ML-r²SCAN predicts that ScGe on AlN(000-1) has an interfacial energy σ of 1.81 J/m^2.